Estimated by a model fitted to DFT

According to surrogate hybrid DFT (HSE06), vanadium at the Si position paired with vanadium at the Si position in 4H-SiC (P6_3mc, No. 186) (remark: shallow levels aren't counted) has a transition level below conduction band (0/-1) of 1.11 eV.